Estimates, from a fitted model

# ML-estimated a-axis lattice constant [ångströms]; ML-estimated thermal conductivity [W m⁻¹ K⁻¹]
SrScN6 (R-3m): 6.61 3.04
cubic Al-Fe-Pt compound AlFe₂Pt (F4̄3m, #216): 5.964 26.7
cubic CdZnY₀.₁Fe₃.₉O₈ (Fd3̄m, #227): 8.84 5.7
tetragonal cadmium iron arsenide CdFe₂As₂ (I4/mmm, #139): 3.737 2.50
tetragonal terbium holmium cadmium germanide Tb₀.₀₆Ho₁.₉₄CdGe₂ (P4/mbm, #127): 7.90 12.9
hexagonal YbK₃Ge₂O₇ (P6₃/mcm, #193): 8.13 2.69
cubic Tm₀.₉₆Te₀.₈₅Se₀.₁₅ (Fm3̄m, #225): 7.91 7.8
cubic Sc-Cu-Zn compound ScCu₄Zn (F4̄3m, #216): 6.77 49.3